Estimated by a model fitted to DFT

Ni₃Sn₄(201̄)/AuSn(101̄1)
functional: surrogate r²SCAN+rVV10
work of separation per unit area: 1.81 J m⁻²

YbIn(110)/TiO₂(110) [P4₂/mnm]
functional: surrogate r²SCAN+rVV10
remark: this method failed a lab check: work of separation
work of separation per unit area: 1.91 J m⁻²

P63mc MoN(10-10) on I4/mcm Ta2B(001)
functional: surrogate r²SCAN+rVV10
work of separation per unit area: 5.04 J m⁻²

NbAs(101)/ZrC(100)
functional: surrogate r²SCAN+rVV10
work of separation per unit area: 2.17 J m⁻²

CuAl₂(101)/CaI₂(0001)
functional: surrogate r²SCAN+rVV10
remark: this method failed a lab check: work of separation
work of separation per unit area: 0.2 J m⁻²

Ti(101̄1)/NbC(100)
functional: surrogate r²SCAN+rVV10
work of separation per unit area: 3.72 J m⁻²

tetragonal GeO₂(110)/CsGeI₃(112̄0)
functional: surrogate r²SCAN+rVV10
work of separation per unit area: 0.4 J m⁻²

Im-3m W(111) on I-42d CaGeN2(001)
functional: surrogate r²SCAN+rVV10
remark: this method failed a lab check: work of separation
work of separation per unit area: 3.54 J m⁻²

I4/m Ti5Se4(100) on Im-3m Mo(100)
functional: surrogate r²SCAN+rVV10
work of separation per unit area: 2.7 J m⁻²

ferroelectric orthorhombic ZrO₂(210)/ScAlN₂(100) [wurtzite (11-20)]
functional: surrogate r²SCAN+rVV10
work of separation per unit area: 2.08 J m⁻²

Fe(110)/Rh₂O₃(001)
functional: surrogate r²SCAN+rVV10
remark: this method failed a lab check: work of separation
work of separation per unit area: 4.12 J m⁻²

Ti₅Si₃(101̄0)/FeAl₆(100)
functional: surrogate r²SCAN+rVV10
work of separation per unit area: 3.3 J m⁻²

LaCd(100)/TiAl₃(112)
functional: surrogate r²SCAN+rVV10
work of separation per unit area: 2.14 J m⁻²

ZrTe₃(101̄)/Ga₂AsP(100) [zincblende (110)]
functional: surrogate r²SCAN+rVV10
remark: this method failed a lab check: work of separation
work of separation per unit area: 0.81 J m⁻²

LaSb(100)/AlB₂(101̄2)
functional: surrogate r²SCAN+rVV10
work of separation per unit area: 1.51 J m⁻²

LaZn₅(101̄0)/FeCo(110)
functional: surrogate r²SCAN+rVV10
work of separation per unit area: 3.23 J m⁻²